Approximate values from a learned model for possibly hypothetical materials:

When CaCrO(SbO4) in C2/c is calculated with ML-r2SCAN+U, the mean electron mass is 0.8 electron masses. We ran ML-DFT (r2SCAN) on amorphous Si₀.₇₅Ge₀.₂₅O₁.₁₁N₀.₆ (remark: a learned potential made the glass) and found that its static dielectric constant is 6.0. We ran ML-hybrid DFT (HSE06) on the (001) surface of AgCd2GaS4 in P2 (from the bulk band edges) and found that its ionization potential is 6.4 eV. We ran ML-HSEsol on triclinic lithium tin oxide Li₂SnO₂ in No. 2 and found that its predicted band gap is 2.2 eV. When Sr2CrRuO6 in Cmc21 is calculated with ML-DFT (r2SCAN), the electronic permittivity is 7.3. When cubic La-Mn-In compound La₃MnIn in No. 221 is calculated with ML-DFT (r2SCAN), the plasma frequency is 3.3 eV. When the junction between PbGe₀.₂₅Hf₀.₇₅O₃ and Ba₀.₅Sr₀.₅Hf₀.₂₅Sn₀.₇₅O₃, (001) orientation, at the in-plane lattice constant of KTa₀.₇₅Nb₀.₂₅O₃ is calculated with an ML model of a dielectric-dependent hybrid with spin–orbit coupling (remark: this method failed a lab check), the electron barrier from the first layer into the second is 0.8 eV. When Se migration by the vacancy mechanism in U6PtSe2 in P-62m (path: the easiest) is calculated with ML-r2SCAN on a learned potential's paths, the migration barrier is 1.8 eV. We ran ML-r2SCAN+rVV10 on amorphous (ZnO)₀.₃₆₂(Bi₂O₃)₀.₁₃(TiO₂)₀.₂₆(ZrO₂)₀.₂₄₉ (remark: a learned potential made the glass) and found that its density is 6.2 g/cm³. When Li in contact with β-Ga₂O₃(001) is calculated with ML-DFT (r2SCAN), the interface energy is -5.7 J/m². We ran ML-DFT (r2SCAN) on the (0 1 1) facet of orthorhombic Mn-Pt-Ag compound MnPtAg in No. 44 and found that its surface energy is 1.4 J/m². We ran ML-hybrid DFT (HSE06) on tetragonal AlSi₂P in No. 122 and found that its predicted band gap is 1.3 eV. We ran ML-DFT (r2SCAN) on the (2 1 0) facet of orthorhombic Mn-Ni-Zn compound MnNi₂Zn in No. 51 and found that its work function is 4.6 eV. When rhombohedral cesium gadolinium scandium oxide Cs₂GdScO₄ in No. 160 is calculated with ML-r2SCAN+rVV10, the energy of formation is -2.9 eV per atom. We ran ML-DFT (r2SCAN) on tetragonal Mg-Pd-Sc compound MgPd₅Sc₄ in No. 123 and found that its plasma frequency is 5.7 eV. When monoclinic strontium zinc cobalt fluoride SrZnCoF₇ in No. 14 is calculated with ML-r2SCAN+U, the shear modulus is 27 GPa.